According to ML-DFT-r2SCAN, Ba6Sr6Mg2Zn5Ag5 (space group Cmmm, #65) has a 700–1350 nm absorption cross section per volume of a sphere in water in the small-particle limit of 6.61 μm²/μm³.
According to ML-DFT-r2SCAN, Sc2Mn4CuNi6Pt (space group Imma, #74) has a 700–1350 nm absorption cross section per volume of a sphere in water in the small-particle limit of 4.62 μm²/μm³.
At the ML-DFT-r2SCAN level, Nb3Ni4Ge (space group Pmmm, #47) shows a 700–1350 nm absorption cross section per volume of a sphere in water in the small-particle limit of 4.21 μm²/μm³.
According to ML-DFT-r2SCAN, CaMgAgSb (space group F-43m, #216) has a 700–1350 nm absorption cross section per volume of a sphere in water in the small-particle limit of 5.85 μm²/μm³.
At the ML-r²SCAN+rVV10 level, La3HfSb5 (space group P6_3/mcm, #193) shows a 700–1350 nm absorption cross section per volume of a sphere in water in the small-particle limit of 4.76 μm²/μm³.
According to ML-DFT-r2SCAN, ZnPd8Pt4 (space group I4/mmm, #139) has a 700–1350 nm absorption cross section per volume of a sphere in water in the small-particle limit of 2.61 μm²/μm³.
At the ML-DFT-r2SCAN level, Ti2VAlC (space group P4/mmm, #123) shows a 700–1350 nm absorption cross section per volume of a sphere in water in the small-particle limit of 4.43 μm²/μm³.
According to ML-DFT-r2SCAN, ScTi3Mn8 (space group Cm, #8) has a 700–1350 nm absorption cross section per volume of a sphere in water in the small-particle limit of 4.04 μm²/μm³.
At the ML-DFT-r2SCAN level, Co2NiCu6 (space group P-3m1) shows a 700–1350 nm absorption cross section per volume of a sphere in water in the small-particle limit of 3.57 μm²/μm³.
According to ML-r²SCAN+rVV10, BeB2 (space group P6/mmm) has a 700–1350 nm absorption cross section per volume of a sphere in water in the small-particle limit of 1.93 μm²/μm³.
At the ML-r²SCAN+rVV10 level, Li4BaAs4 (space group P4_2/nmc, #137) shows a 700–1350 nm absorption cross section per volume of a sphere in water in the small-particle limit of 11.6 μm²/μm³.
At the ML-DFT-r2SCAN level, RbPdO (space group P2_13, #198) shows a 700–1350 nm absorption cross section per volume of a sphere in water in the small-particle limit of 12.1 μm²/μm³.
According to ML-DFT-r2SCAN, CuAg4Ga5 (space group P4/mmm, #123) has a 700–1350 nm absorption cross section per volume of a sphere in water in the small-particle limit of 1.87 μm²/μm³.
At the ML-DFT-r2SCAN level, La2RuRhP2O2 (space group P-4m2, #115) shows a 700–1350 nm absorption cross section per volume of a sphere in water in the small-particle limit of 4.70 μm²/μm³.
At the ML-DFT-r2SCAN level, Mg2Pt4InSi3 (space group P-4m2, #115) shows a 700–1350 nm absorption cross section per volume of a sphere in water in the small-particle limit of 5.17 μm²/μm³.
According to ML-DFT-r2SCAN, Mg2Pd3Ga2 (space group C2/m, #12) has a 700–1350 nm absorption cross section per volume of a sphere in water in the small-particle limit of 4.15 μm²/μm³.
According to ML-DFT-r2SCAN, La2Pd4InSi3 (space group P-4m2) has a 700–1350 nm absorption cross section per volume of a sphere in water in the small-particle limit of 7.07 μm²/μm³.
At the ML-DFT-r2SCAN level, Rh2RuZn (space group P4/mmm) shows a 700–1350 nm absorption cross section per volume of a sphere in water in the small-particle limit of 2.20 μm²/μm³.
According to ML-DFT-r2SCAN, Ca2Au3Ge6 (space group P-62m, #189) has a 700–1350 nm absorption cross section per volume of a sphere in water in the small-particle limit of 4.86 μm²/μm³.
According to ML-DFT-r2SCAN, Ti2MoAs (space group P4/mmm, #123) has a 700–1350 nm absorption cross section per volume of a sphere in water in the small-particle limit of 3.95 μm²/μm³.
At the ML-DFT-r2SCAN level, CaNi2As2 (space group P4/nmm, #129) shows a 700–1350 nm absorption cross section per volume of a sphere in water in the small-particle limit of 6.55 μm²/μm³.
At the ML-DFT-r2SCAN level, MnRhZn6 (space group P4/mmm, #123) shows a 700–1350 nm absorption cross section per volume of a sphere in water in the small-particle limit of 5.11 μm²/μm³.
At the ML-DFT-r2SCAN level, Sr2Pt4Rh3Ge (space group P-4m2, #115) shows a 700–1350 nm absorption cross section per volume of a sphere in water in the small-particle limit of 4.40 μm²/μm³.
According to ML-DFT-r2SCAN, SrYRhSi3 (space group Fmmm, #69) has a 700–1350 nm absorption cross section per volume of a sphere in water in the small-particle limit of 6.95 μm²/μm³.